ML-r²SCAN gives Au2Ir4In10Al5La12 [P1, No. 1] an intraband plasma frequency of 1.84 eV.

ML-r²SCAN predicts that AuSnCu3Fe3 [R3, No. 146] has an intraband plasma frequency of 4.13 eV.

ML-r²SCAN predicts that PbLa2Si2 [Cmmm, No. 65] has an intraband plasma frequency of 3.61 eV.

ML-r²SCAN predicts that Fe6Co6Sc [Immm, No. 71] has an intraband plasma frequency of 4.33 eV.

ML-r²SCAN gives Zn3TiGd [Pm-3m, No. 221] an intraband plasma frequency of 2.94 eV.

ML-r²SCAN predicts that Ta2RhB2 [R3m] has an intraband plasma frequency of 3.98 eV.

ML-r²SCAN gives SnAl4Mg5 [P4/mmm, No. 123] an intraband plasma frequency of 8.69 eV.

ML-r²SCAN predicts that PtMg2Ge [P2_1/m, No. 11] has an intraband plasma frequency of 5.12 eV.

ML-r²SCAN predicts that Ce15Zr4Si9AuC3 [R3m, No. 160] has an intraband plasma frequency of 0.87 eV.

ML-r2SCAN, from the Fermi surface predicts that SrLa4Cr2Bi [I4/mcm] has a mean plasma frequency of 1.73 eV.

ML-r²SCAN gives Zn3CuPd4Sr2 [P-4m2, No. 115] an intraband plasma frequency of 4.33 eV.

ML-r²SCAN predicts that Ta6Rh7Ca4 [Im-3m, No. 229] has an intraband plasma frequency of 2.78 eV.